In place of calculations or measurements, all entries below give a machine-learned model's estimate of what the named method would yield. Some random noise has been added.

With exchange and correlation described by ML-r2SCAN, the dopant segregation energy (positive if the dopant prefers the semiconductor interior to every interface site) for the F interstitial at the buried interface of Nb3Sn-covered Si (100) (remark: an idealized interface) is -1.8 eV.
ML-r2SCAN predicts the segregation energy per dopant atom for a single Cu interstitial in the interfacial region of NbCo2Ga/Si (100) (remark: an idealized interface) to be -1.4 eV.
This section concerns a vacancy of W next to Li on W's site in 2H-WSe2 (P63/mmc), whose complex binding energy for neutral defects (energy released on pairing) in ML-HSE06 is about 0.3 eV.
With exchange and correlation described by ML-r2SCAN, the relaxed work of separation for Hf-terminated SrHfO3 (101) coated with TiAl (101), with Cl at 9.0 atoms per nm² at the boundary (remark: not checked against measurements) is about 0.2 J m-2.
The ML-r2SCAN segregation energy (final minus initial energy as the dopant leaves the semiconductor interior for the best interface site) for Er5Si3 on Ge (111) with the Hf interstitial at the interface (remark: an idealized interface) is about -2.6 eV.
We report the ML-r²SCAN+rVV10 relaxed work of adhesion for TiN (001) in contact with α-cristobalite-structured SiO2 (001) across an interface containing 6.3 C atoms per square nanometre (remark: this method failed a lab check: a work of adhesion's change between two substrates) as about 0.5 J m-2.
The value we adopt for the ML-HSE06 binding energy E_b for neutral defects (energy released on pairing) of interstitial N next to interstitial Sc in HfSiO4 (I41/amd) is about 5.47 eV.
For a single Ti interstitial added to a complex of one vacancy and one Sn on adjoining lattice sites in diamond-cubic Ge (Fd-3m) (remark: all defects neutral), the ML-HSE06 binding energy of the added interstitial is 2.8 eV.
The E_b (> 0 is attractive) for neutral pair from neutral constituents for a Mo-for-Al substitution neighboring a Na interstitial defect in corundum (Al2O3), according to ML-HSE06, is 0.5 eV.
The interstitial trapping energy for a vacancy decorated with one Zn on adjacent substitutional sites in diamond-cubic Ge (Fd-3m) with an extra Na atom between lattice sites attached (remark: all defects neutral), according to ML-HSE06, is 2.0 eV.
Entry for the Al (111)-on-LaB6 (111) interface carrying F at 1/3 monolayer coverage (remark: this method has passed no lab check, and failed one on pairs that react): ML-r²SCAN+rVV10 work of separation after relaxation = 0.76 J m-2.
According to ML-r2SCAN, the segregation energy (energy change on moving the dopant from inside the semiconductor to its most stable interface site) for a substitutional Be atom placed at the Bi-on-Si (100) interface (remark: an idealized interface) equals -1.3 eV.
The ML-HSE06 result for the pairing energy (neutral pair from neutral constituents, isolated defects minus complex) of a hydrogen atom occupying a fluorine lattice site next to the nickel interstitial in CaF2 (Fm-3m, no. 225) is 4.9 eV.
For one Nb atom in an interstitial position at the junction of PdGa5 (relaxed from COD 1522867) and Si (100) (remark: an idealized interface), the interfacial segregation energy (energy at the preferred interface site, taking the semiconductor interior as zero) expected from ML-r2SCAN is about -2.09 eV.
Next is Sn at a site normally held by Si at the buried interface of TiAl-covered Si (100) (remark: an idealized interface), where ML-r2SCAN puts the solute segregation energy (energy with the dopant at its preferred interface site less that with it in the semiconductor) at -0.3 eV.
[ML-HSE06] The binding energy (positive if they attract) (between neutral defects) for a Nb-on-Sr substitution paired with Al at an interstitial site (Nb_Sr–Al_i) in antiferrodistortive STO is 2.86 eV.
